Output of a DFT surrogate (not simulated directly):

[ML-r²SCAN+rVV10] Fm-3m Cs2TeCl6(111) on Pa-3 SrN2O6(100), fit 2: minimum interfacial distance = 3.12 Å
[ML-r²SCAN+rVV10] Im-3m V(110) on P6/mmm NbB2(10-11): minimum interfacial distance = 2.13 Å
[ML-r²SCAN+rVV10] KLaO₂ (101̄4) [R3̄m] on top of GaP (110) [F4̄3m]: minimum interfacial distance = 1.85 Å
[ML-r²SCAN+rVV10] Cu₂GeTe₃ (010) [Imm2] on top of ZnCr₂O₄ (110) [Fd3̄m], coincidence cell 2: minimum interfacial distance = 1.92 Å
[ML-r²SCAN+rVV10] ErMg (110) [Pm3̄m] on top of Ge₄As₂Te₇ (0001) [R3̄m]: minimum interfacial distance = 2.75 Å
[ML-r²SCAN+rVV10] P-6m2 InSe(0001) on P63mc GaN(11-20): minimum interfacial distance = 3.06 Å
[ML-r²SCAN+rVV10] Pt (110) [Fm3̄m] on top of SrBiO₃ (101̄) [P2₁/c]: minimum interfacial distance = 1.97 Å
[ML-r²SCAN+rVV10] TiB (001) [Pnma] on top of AlGaN₂ (100) [Pmc2₁] [wurtzite (11-20)]: minimum interfacial distance = 1.85 Å
[ML-r²SCAN+rVV10] In (101) [I4/mmm] on top of Mo₂N (101) [I4₁/amd]: minimum interfacial distance = 2.70 Å
[ML-r²SCAN+rVV10] TiW (100) [Fd3̄m] [bcc (100)] on top of GaAs (111)A [F4̄3m], coincidence cell 2: minimum interfacial distance = 2.52 Å
[ML-r²SCAN+rVV10] IrF₃ (101̄4) [R3̄c] on top of CaS (100) [Fm3̄m]: minimum interfacial distance = 2.19 Å
[ML-r²SCAN+rVV10] BaBr₂ (100) [Pnma] on top of CuAlS₂ (103) [I4̄2d]: minimum interfacial distance = 2.37 Å
[ML-r²SCAN+rVV10] MnIr (112) [P4/mmm] on top of ScAl₃N₄ (010) [Cm] [wurtzite (11-20)]: minimum interfacial distance = 1.92 Å
[ML-r²SCAN+rVV10] YbIn (100) [Pm3̄m] on top of MgTa₂O₆ (100) [P4₂/mnm]: minimum interfacial distance = 2.20 Å
[ML-r²SCAN+rVV10] Fm-3m Au(110) on I4mm BaSrTi2O6(110) [perovskite (100)]: minimum interfacial distance = 2.30 Å
[ML-r²SCAN+rVV10] CaMg₂Bi₂ (0001) [P3̄m1] on top of BN (0001) [P6₃/mmc]: minimum interfacial distance = 3.11 Å